crystal, space group, method, incompressibility [GPa]
I₈H₈Cl₂N₄Zn, "Pc, No. 7", ML-r²SCAN+rVV10, 12.7